Estimates for ideal, clean interfaces

With estimated r²SCAN+rVV10, we obtain for Co(0001) on top of WSi-terminated W5Si3(110) (W5Si3 type) (remark: this method has passed no lab check, and failed one on pairs that react) an ideal work of separation (W_sep) of 4.64 J/m².
With estimated r²SCAN+rVV10, we obtain for AgMg(110) on YVO4(100) (zircon structure) (remark: this method failed a lab check: a work of adhesion's change between two substrates) an ideal work of separation (W_sep) of 0.74 J/m².
With estimated r²SCAN+rVV10, we obtain for Cd(0001) on top of InTaO4(−111) (wolframite type) (remark: this method failed a lab check: a work of adhesion's change between two substrates) an ideal work of separation (W_sep) of 0.59 J/m².
With estimated r²SCAN+rVV10, we obtain for cubic TiC(100) on hexagonal YGa2(11-20) a separation work of 2.01 J/m².
Calculations on layered antiperovskite Na4OI2(001) on pyrochlore Ca2Ta2O7(100) with estimated r²SCAN+rVV10 yield a separation work of 0.45 J/m².
With estimated r²SCAN+rVV10, we obtain for CsCl-type NdHg(110) on cubic GaSb(110) (remark: this method failed a lab check: work of separation) a separation work of 1.36 J/m².
With estimated r²SCAN+rVV10, we obtain for tetragonal CoGa3(001) on cubic Si(100) (remark: this method failed a lab check: work of separation) a separation work of 2.53 J/m².
Calculations on cubic AuZn(100) on β-Ta2N(0001) with estimated r²SCAN+rVV10 yield a separation work of 3.77 J/m².
With estimated r²SCAN+rVV10, we obtain for trigonal Ta2C(0001) on orthorhombic NbB(111) a separation work of 5.3 J/m².
With estimated r²SCAN+rVV10, we obtain for fcc Pt(100) on C15 NdPt2(111) a separation work of 4.62 J/m².
Calculations on Pm-3m BaNbO3(100) on Pm-3m TiRe(110) with estimated r²SCAN+rVV10 yield a separation work of 2.73 J/m².
With estimated r²SCAN+rVV10, we obtain for cubic CdS(100) on cubic Ge(100) a separation work of 1.44 J/m².
Calculations on orthorhombic YGe3(010) on tetragonal MgAs4(100) with estimated r²SCAN+rVV10 (remark: this method failed a lab check: work of separation) yield a separation work of 1.73 J/m².
Calculations on chalcopyrite CaGeN2(001) on trigonal SrMg2As2(0001) with estimated r²SCAN+rVV10 yield a separation work of 1.26 J/m².
Calculations on cubic TbHg(100) on hexagonal Y5Ge3(10-10) with estimated r²SCAN+rVV10 yield a separation work of 2.44 J/m².
Calculations on cubic RuAl(100) on bcc V(100) with estimated r²SCAN+rVV10 yield a separation work of 8.51 J/m².